Al2O3–CrW interface; ML-r2SCAN meta-GGA (remark: a learned potential made the glass; this method failed a lab check); EWF: 4.07 eV